Properties predicted by machine learning:

With ML-DFT (r2SCAN), we obtain for Sr₃Co₂Zn₂ (C2/m, monoclinic) a LSPR quality factor −ε′/ε″ (λ = 633 nm) of 0.27.